Values estimated by a neural network for possibly hypothetical materials (not first-principles results)

At the ML-r2SCAN level, yttrium oxyfluoride (YOF) in Pmn2_1 shows a heat of formation of -3.92 eV/atom.
According to ML-r2SCAN, amorphous Si65Sr32Ti3 oxynitride with 30% N (remark: a learned potential made the glass) has an estimated gap with tail states of 2.74 eV.